Rough figures, taken from calculations and perturbed at random

* wurtzite GaN, nearest-neighbor pair of lithium on the gallium site and beryllium on the gallium site: approximate HSE06 binding energy (positive if they attract) (Be_Ga(-1) + Li_Ga(-1) → Be_Ga–Li_Ga(-2)) -0.07 eV
* m-ZrO2, one Al atom in place of a host Zr atom in the first coordination shell of Al occupying one Zr site: approximate HSE06 reaction energy gain for Al_Zr(-1) + Al_Zr(-1) → Al_Zr–Al_Zr(-2) 0.12 eV